Compound & Symmetry & Case & Method & E$_{vac}$ − E$_{VBM}$ [eV] \\
\hline
BiZnInS4 & Imma & (103) surface & ML-r²SCAN & 5.67 \\
C$_6$H$_7$NO$_3$(10$\bar{1}$) surface & #11 & - & ML-r²SCAN & 5.75 \\
BaYS$_2$F(221) surface & #123 & - & ML-r2SCAN+rVV10 & 5.24 \\
Ba$_8$Hg$_2$Te$_5$S$_5$(210) surface & #82 & - & ML-r2SCAN+rVV10 & 4.53 \\
NbIBr$_2$Cl(010) surface & #71 & - & ML-r²SCAN & 6.38 \\
ZnAl$_2$GeAs$_4$(100) surface & #36 & - & ML-r²SCAN & 5.31 \\
AgAlGeS$_4$(110) surface & #82 & - & ML-r2SCAN+rVV10 & 6.33 \\
Al$_2$GeSe(110) surface & #122 & - & ML-r²SCAN & 5.19 \\
CsBe$_4$P$_3$(010) surface & #63 & - & ML-r²SCAN & 1.54 \\
CaThN$_2$(10$\bar{1}$4) surface & #166 & - & ML-r²SCAN & 3.00 \\
CaWN$_3$(010) surface & #14 & - & ML-r2SCAN+rVV10 & 4.55 \\
ZnF$_2$(112) surface & #115 & - & ML-r²SCAN & 8.74 \\